Estimated by a model fitted to DFT

{"formula": "α-quartz SiO2", "case": "Cd on Si's site next to P on Si's site", "xc": "estimated HSE06", "reaction energy gain for Cd_Si(0) + P_Si(+1) → Cd_Si–P_Si(+1) [eV]": 0.85}
{"formula": "diamond cubic Si", "sg": "Fd-3m", "case": "silicon atom at an interstitial site beside interstitial hydrogen", "xc": "ML-estimated HSE06", "charge-neutral pair binding energy [eV]": 2.33}
{"formula": "tetragonal GeO2", "case": "Mg at a site normally held by Ge in the first coordination shell of one Mn atom in place of a host Ge atom", "xc": "estimated HSE06", "pair binding energy at total charge 0 [eV]": 1.35}
{"formula": "beta-Si3N4", "case": "complex of Cd replacing a Si atom and an O atom occupying a N site", "xc": "surrogate HSE06", "reaction energy gain for Cd_Si(-2) + O_N(+1) → Cd_Si–O_N(-1) [eV]": 2.52}
{"formula": "C", "sg": "Fd-3m", "case": "Sn on C's site next to interstitial vanadium (V, which isn't a vacancy)", "xc": "ML-estimated DFT-HSE06", "binding energy of the complex (Fermi energy at the valence band edge, energy cost of separating the pair) [eV]": 0.66}
{"formula": "monoclinic ZrO2", "sg": "P21/c", "case": "nearest-neighbour configuration of substitutional As on the O site and the Al-on-Zr substitution", "xc": "ML-predicted HSE06", "binding energy in the neutral charge state [eV]": 3.24}
{"formula": "crystalline InGaZnO4, with Ga and Zn ordered in rows", "case": "substitutional Hf on the In sublattice next to substitutional Si on the Ga sublattice", "xc": "ML-HSE06", "binding energy when E_F lies at the conduction band's bottom [eV]": -0.13}
{"formula": "rutile SnO2", "case": "chlorine interstitial beside a magnesium atom occupying a tin site", "xc": "surrogate HSE06", "charge-conserving binding energy for Mg_Sn(-1) + Cl_i(+1) → Mg_Sn–Cl_i(0) [eV]": 1.89}
{"formula": "wurtzite ZnO", "sg": "P63mc", "case": "Cl on O's site next to interstitial Li", "xc": "ML-estimated HSE06", "binding energy in the neutral charge state [eV]": -0.43}
{"formula": "m-HfO2", "case": "Fe_Hf-O_i pair", "xc": "ML-predicted HSE06", "binding energy for all-neutral constituents [eV]": 0.71}
{"formula": "zinc-blende GaP", "case": "first-neighbour pair formed by one B atom in place of a host Ga atom and K occupying one Ga site", "xc": "ML-predicted HSE06", "complex binding energy, B_Ga(0) + K_Ga(-2) → B_Ga–K_Ga(-2) [eV]": 0.49}
{"formula": "rock-salt MgO", "case": "nearest-neighbour pair of substitutional C on the Mg site and Ti substituting for Mg", "xc": "ML-predicted HSE06", "pair binding energy (C_Mg(+2) + Ti_Mg(+2) → C_Mg–Ti_Mg(+4)) [eV]": -0.56}
{"formula": "rutile TiO2", "case": "single Te atom replacing O and one F atom in place of a host O atom on neighbouring sites", "xc": "ML-HSE06", "binding energy for F_O(+1) + Te_O(+2) → F_O–Te_O(+3) [eV]": 0.17}
{"formula": "rhombohedral perovskite LaAlO3", "case": "Cu at an interstitial site in the first coordination shell of one Be atom in place of a host Al atom", "xc": "ML-HSE06", "complex binding energy with E_F at the valence band's top [eV]": 0.04}
{"formula": "4H-SiC", "sg": "P63mc", "case": "Ag at a site normally held by C next to substitutional Be on the Si site", "xc": "surrogate HSE06", "complex binding energy for total charge -2 [eV]": 1.76}
{"formula": "zinc-blende GaAs", "case": "substitutional Al on the Ga sublattice next to substitutional Cu on the Ga sublattice", "xc": "surrogate HSE06", "binding energy evaluated at the conduction band's bottom [eV]": 0}
{"formula": "bulk 2H-MoS2", "case": "nearest-neighbor pair of F substituting for S and As on the S site", "xc": "estimated HSE06", "binding energy in the neutral charge state [eV]": 0.85}
{"formula": "w-AlN", "case": "Sn_Al-Li_i pair", "xc": "surrogate HSE06", "neutral binding energy [eV]": 2.38}
{"formula": "CaF2", "sg": "Fm-3m", "case": "nearest-neighbour pair of substitutional O on the F site and substitutional As on the Ca site", "xc": "surrogate HSE06", "neutral complex dissociation energy [eV]": 3.52}
{"formula": "bixbyite In2O3", "sg": "Ia-3", "case": "Al on In's site next to interstitial vanadium (V, which isn't a vacancy)", "xc": "ML-predicted hybrid DFT (HSE06)", "pairing energy (positive if bound) for (Al(In)–vanadium(i))^3+ formed from Al(In)^0 + vanadium(i)^3+ [eV]": 0.59}
{"formula": "bulk 2H-WS2", "case": "single F atom replacing S and one Cu atom in place of a host W atom side by side", "xc": "ML-estimated HSE06", "binding energy for E_F pinned at the valence band's top [eV]": 1.27}
{"formula": "alpha-SnO", "sg": "P4/nmm", "case": "Ga on the Sn site next to Mn in place of one Sn atom", "xc": "ML-HSE06", "binding energy associated with Ga_Sn(0) + Mn_Sn(0) → Ga_Sn–Mn_Sn(0) [eV]": 0.34}
{"formula": "theta-Al2O3", "sg": "C2/m", "case": "nearest-neighbor pair of scandium at an aluminum site and carbon on the oxygen site", "xc": "estimated HSE06", "defect-pair binding energy for C_O(-2) + Sc_Al(0) → C_O–Sc_Al(-2) [eV]": 0.39}
{"formula": "bixbyite Y2O3", "case": "complex of a Be_Y substitution and tin replacing an yttrium atom", "xc": "ML-estimated HSE06", "E_B (neutral) [eV]": 3.9}